Machine-learning estimates, not calculations

Sc(0001) on Li-ended LiAlO2(101) (γ-LiAlO2 structure) | estimated r2SCAN+rVV10 (remark: this method failed a lab check: a work of adhesion's change between two substrates) | work of separation 1.26 J/m²
Cu(111)/Pd3Sn(100) interface | estimated r2SCAN+rVV10 | work of separation 3.49 J/m²
CuAl2(110)/YH2(111) interface | estimated r2SCAN+rVV10 | work of separation 1.63 J/m²
MgBe2N2(10-11)/ZrSe3(001) interface | estimated r2SCAN+rVV10 | work of separation 0.57 J/m²
Pt2Si(101)/Zr2InN(0001) interface | estimated r2SCAN+rVV10 | work of separation 4.31 J/m²
Zr(10-11)/RhTe(10-11) interface | estimated r2SCAN+rVV10 | work of separation 3.98 J/m²
Ca4As2O(001)/CsHgF3(100) interface | estimated r2SCAN+rVV10 | work of separation 2.57 J/m²
TaP(103)/In(001) interface | estimated r2SCAN+rVV10 | work of separation 1.3 J/m²
Fm-3m YSe(100) on I41/amd LuPO4(110) | estimated r2SCAN+rVV10 (remark: this method failed a lab check: work of separation) | work of separation 0.78 J/m²
Fddd Ag2SO4(001) on I-42d CuInSe2(103) | estimated r2SCAN+rVV10 | work of separation 0.92 J/m²
P4/mmm PdHg(111) on Im-3m Na(110) | estimated r2SCAN+rVV10 | work of separation 1.54 J/m²
Hf(0001)/perovskite CaSnO3(010) interface | estimated r2SCAN+rVV10 (remark: this method failed a lab check: work of separation) | work of separation 4.66 J/m²
V5Si3(110)/MgAu(100) interface | estimated r2SCAN+rVV10 | work of separation 3.07 J/m²
SrCaGe(100)/BaMg2Bi2(10-11) interface | estimated r2SCAN+rVV10 | work of separation 0.8 J/m²
Ca3SnO(110)/ZnWO4(010) interface | estimated r2SCAN+rVV10 | work of separation 1 J/m²
Pnma BaCu2Se2(001) on P63mc AlN(10-10) | estimated r2SCAN+rVV10 | work of separation 1.52 J/m²
Ni(100)/Se(10-10) interface | estimated r2SCAN+rVV10 (remark: this method failed a lab check: work of separation) | work of separation 3.26 J/m²
Ce(111) on CaO(110) (rock salt structure) | estimated r2SCAN+rVV10 (remark: this method failed a lab check: a work of adhesion's change between two substrates) | work of separation 1.8 J/m²
Na(110)–TiB(210) interface | estimated r2SCAN+rVV10 (remark: this method has passed no lab check, and failed one on pairs that react) | work of separation 1.25 J/m²
WN(10-10)/KYS2(0001) interface | estimated r2SCAN+rVV10 (remark: this method failed a lab check: work of separation) | work of separation 0.38 J/m²
YGa2(10-11)/V2GaC(0001) interface | estimated r2SCAN+rVV10 | work of separation 3.45 J/m²
Ru(10-10)/NbB2(10-11) interface | estimated r2SCAN+rVV10 | work of separation 4.95 J/m²
ferroelectric orthorhombic ZrO2(100)/Ca2V2O7(101) interface | estimated r2SCAN+rVV10 | work of separation 1.07 J/m²
Ag2F(01-11)/Pt2Si(101) interface | estimated r2SCAN+rVV10 | work of separation 1.61 J/m²